Machine-learning estimates, not calculations

| Compound | Method | Remark | Work of separation [J/m²] |
|---|---|---|---|
| V(110)/NbN(110) interface | ML-estimated r²SCAN+rVV10 | this method has passed no lab check, and failed one on pairs that react | 4.69 |
| F-43m NiMnSb(110) on Cmcm ScGe(010) | ML-estimated r²SCAN+rVV10 | - | 2.09 |
| LaPd3(111) [Pm-3m]/NdB6(111) [Pm-3m] stack | ML-estimated r²SCAN+rVV10 | - | 2.72 |
| Zn2SnO4(100) [Imma] [spinel (110)]/Na3OCl(110) [Pm-3m] stack | ML-estimated r²SCAN+rVV10 | - | 2.17 |
| AgI(110) [F-43m]/SrSnO3(001) [Pnma] stack | ML-estimated r²SCAN+rVV10 | - | 0.56 |
| Mg2SiO4(010) [Pnma]/TiO2(100) [P42/mnm] stack | ML-estimated r²SCAN+rVV10 | - | 1.61 |
| Fm-3m KCl(100) on Ia-3 Sc2O3(100) | ML-estimated r²SCAN+rVV10 | - | 0.85 |
| I4/mmm TiAl3(101) on Pnma Co2Si(001) | ML-estimated r²SCAN+rVV10 | - | 4.63 |